Estimated by a model fitted to DFT

ML-predicted r2SCAN+rVV10 gives the Ta(110)/TiSi(210) interface (remark: this method has passed no lab check, and failed one on pairs that react) a W_sep of 4 J/m².
ML-predicted r2SCAN+rVV10 gives Cu₂GeS₃(010) deposited on BaF₂(111) a W_sep of 0.57 J/m².
ML-predicted r2SCAN+rVV10 gives B(011̄2) deposited on t-HfO₂(001) a W_sep of 2.97 J/m².
ML-predicted r2SCAN+rVV10 gives Pm-3m CoGa(110) on Fm-3m ZrC(100) a W_sep of 2.15 J/m².